Estimates, from a fitted model

# ML-estimated bulk modulus B [GPa]; ML-estimated hardness [GPa]; ML-estimated mean atomic volume [Å³]; ML-estimated formation enthalpy [eV/atom]
ZrOs4P12 200 12.1 15.02 -0.61
K2Ir2O5 90 6.2 14.33 -1.3
Rb4BaPbICl7 17 0.52 35.4 -2.0
Co0.6Al2.4O4 220 15.3 9.38 -3.1
Ba2SrTl2(CuO4)2 [I4/mmm, No. 139] 110 4.67 14.93 -1.7
Nd2Si2GePd5 [P4/mbm, No. 127] 120 5.2 17.37 -0.9
Cs0.99Rb0.01H [Fm-3m] 8 0.76 32.6 -0.28
Ni0.98Sb0.02 180 1.42 11.07 -0.02
YAl4P12 76 6.9 18.51 -0.57
AlS3 [Cmcm, No. 63] 27 2.68 20.6 -0.9
TaRh2S6 63 4.84 17.82 -0.76
Ta3Ge [Pm-3n, No. 223] 200 9.0 17.06 -0.23
CrCoNi0.9Ag0.1 180 2.46 11.69 0.01
GaNO4 28 1.90 13.23 -0.9
Al2C 140 10.0 12.27 -0.19
MgCr2Se4 74 3.37 21.6 -0.9
Sc4N2O2S 140 10.0 13.86 -2.8
Sc3Ge4Cu4 110 6.0 15.80 -0.60
Ir0.58Rh0.36Se0.5S1.5 120 6.4 17.18 -0.51
CaCd2I6 18 0.60 37.2 -1.1
Sr3Pt5 [Cmcm] 110 3.84 21.5 -0.8
V2W5 270 6.0 15.25 -0.06
La4Al2Co3Ge6 90 5.3 20.0 -0.73
Be0.4Mg0.6 54 2.05 16.26 0.04
SrPtS2 51 2.54 22.8 -1.3
CPd2 170 4.02 12.29 0.10
Al0.801Cu0.089B2 170 16.1 8.76 -0.11
Yb3Fe2Ga3O12 170 11.9 11.55 -2.7
Li4Hf9B6O29 160 11.4 10.77 -3.3
EuMoO4 90 6.3 13.87 -2.8
VCd 100 1.83 16.93 0.12
VAsO4 59 6.0 12.05 -1.9